crystal  space group  case  theory  remark  result
KInP2S7  C2, No. 5  migration of the S interstitial, path: the easiest  ML-r2SCAN on a learned potential's paths  -  E_m 0.62 eV
Y(0001)/SnO monolayer  -  -  ML-r2SCAN+rVV10 with HSE06 band edges  this method failed a lab check  Schottky barrier height for electrons 1.61 eV
(112) TbMo2Mn4 surface  I4/mmm, No. 139  -  ML-r2SCAN meta-GGA  -  surface energy 1.92 J m⁻²
Hf2MoPt  Fm-3m  -  ML-r2SCAN meta-GGA  -  plasma frequency 3.44 eV